Q: What does ML-r²SCAN+rVV10 give for bcc Ta(100) on cubic BP(100) (remark: this method failed a lab check)?
A: The work of separation per unit area is 4.64 J m⁻².

Task: estimate the ML-r²SCAN+rVV10 result for TaN(10-11) (P-62m) on L10 NbIr(101) (remark: this method failed a lab check).
Answer: work of separation per unit area 3.86 J m⁻²

Q: What does ML-r²SCAN+rVV10 give for orthorhombic LaAsTe(100) on hexagonal SrIn2P2(0001) (remark: this method failed a lab check)?
A: The work of separation per unit area is 1.18 J m⁻².

Task: estimate the ML-r²SCAN+rVV10 result for CrB-type NiB(110) on hexagonal PdTe(10-10) (remark: this method failed a lab check).
Answer: work of separation per unit area 1.84 J m⁻²

Q: What does ML-r²SCAN+rVV10 give for Fm-3m CaS(100) on P21/c SrNb2O6(101) (remark: this method failed a lab check)?
A: The work of separation per unit area is 0.74 J m⁻².

Q: What does ML-r²SCAN+rVV10 give for monoclinic Ga2O3(100) on cubic SrCl2(110), coincidence cell 2 (remark: this method failed a lab check)?
A: The work of separation per unit area is 0.45 J m⁻².

Task: estimate the ML-r²SCAN+rVV10 result for orthorhombic PtSi(011) on tetragonal CuGaTe2(110) (remark: this method failed a lab check).
Answer: work of separation per unit area 1.14 J m⁻²

Task: estimate the ML-r²SCAN+rVV10 result for fcc Pt(111) on monoclinic Cu2GeSe3(010) (remark: this method failed a lab check).
Answer: work of separation per unit area 2.11 J m⁻²

Task: estimate the ML-r²SCAN+rVV10 result for scheelite-type ZrGeO4(001) on cubic CuBr(110) (remark: this method failed a lab check).
Answer: work of separation per unit area 0.36 J m⁻²

Task: estimate the ML-r²SCAN+rVV10 result for Fm-3m Co(111) on P42/mbc SeO2(100) (remark: this method failed a lab check).
Answer: work of separation per unit area 1.36 J m⁻²

Q: What does ML-r²SCAN+rVV10 give for rhombohedral CdCl2(0001) on tetragonal WO3(001) (remark: this method failed a lab check)?
A: The work of separation per unit area is 0.15 J m⁻².

Q: What does ML-r²SCAN+rVV10 give for monoclinic MgWO4(110) on cubic ScF3(110), coincidence cell 2 (remark: this method failed a lab check)?
A: The work of separation per unit area is 1.28 J m⁻².

Task: estimate the ML-r²SCAN+rVV10 result for P63/mmc PdTe(0001) on R-3c TeO3(01-12) (remark: this method failed a lab check).
Answer: work of separation per unit area 1.69 J m⁻²

Q: What does ML-r²SCAN+rVV10 give for Pm-3m MgAu(100) on R-3m GaGeTe(0001) (remark: this method failed a lab check)?
A: The work of separation per unit area is 0.59 J m⁻².

Task: estimate the ML-r²SCAN+rVV10 result for tetragonal TlInTe2(110) on TiO2(110) (P4_2/mnm), coincidence cell 2 (remark: this method failed a lab check).
Answer: work of separation per unit area 0.37 J m⁻²

Task: estimate the ML-r²SCAN+rVV10 result for rhombohedral NiS(11-20) on monoclinic TaON(111) (remark: this method failed a lab check).
Answer: work of separation per unit area 0.94 J m⁻²

Q: What does ML-r²SCAN+rVV10 give for Pm-3m HoHg(100) on Pm-3m ScAl3(100) (remark: this method failed a lab check)?
A: The work of separation per unit area is 2.75 J m⁻².

Q: What does ML-r²SCAN+rVV10 give for orthorhombic InVO4(010) on cubic ZnFe2O4(110) (remark: this method failed a lab check)?
A: The work of separation per unit area is 1.86 J m⁻².

Q: What does ML-r²SCAN+rVV10 give for NaTl-type LiGa(111) on orthorhombic LiC(112) (remark: this method failed a lab check)?
A: The work of separation per unit area is 0.67 J m⁻².

Q: What does ML-r²SCAN+rVV10 give for tetragonal FePd(100) on orthorhombic ZnSb(100) (remark: this method failed a lab check)?
A: The work of separation per unit area is 2.39 J m⁻².

Q: What does ML-r²SCAN+rVV10 give for tetragonal Cu2CdSnS4(001) on tetragonal GeO2(100) (remark: this method failed a lab check)?
A: The work of separation per unit area is 0.37 J m⁻².

Q: What does ML-r²SCAN+rVV10 give for tetragonal CsAgO(101) on cubic PmPo(100) (remark: this method failed a lab check)?
A: The work of separation per unit area is 0.83 J m⁻².

Task: estimate the ML-r²SCAN+rVV10 result for cubic SrTiO3(110) on pyrite-type RuTe2(110), coincidence cell 2 (remark: this method failed a lab check).
Answer: work of separation per unit area 0.73 J m⁻²

Q: What does ML-r²SCAN+rVV10 give for cubic Cu3TaS4(110) on β-Mo2N(001) (remark: this method failed a lab check)?
A: The work of separation per unit area is 1.67 J m⁻².